These calculated values have been blurred a little, so none is exact.

Question: For Al on Hf's site next to Mg on Hf's site in HfO2 (Pca21) (remark: the host may rearrange around Al_Hf–Mg_Hf(-1); the host may rearrange around Mg_Hf(0)), what is the binding energy of the complex (Al_Hf′ + Mg_Hf× → (Al_Hf–Mg_Hf)′, isolated defects minus complex) in approximate DFT-HSE06? Answer: 1.02 eV.
The value we adopt for the approximate r²SCAN+rVV10 with HSE06 band edges conduction-band edge of the film above that of the substrate of rhombohedral Ga₂O₃(01-12) on a CuBS₂(101) substrate is about -0.64 eV.
Approximate r²SCAN (VASP, relaxed) | Se_Si at the a-Ti₀.₅₀Si₀.₅₀/Si contact (sample 2, plane 1, site 1, neighbours: 3 Ti, 3 Si) | shift in the Schottky barrier for electrons | about 0.02 eV
The approximate DFT-HSE06 functional places the energy of segregation from the silicon interior to the interface for Ge on (001) Si with B substitution for either Ge or Si at the interface (1.69×10¹⁴ cm⁻²) at -0.4 eV.
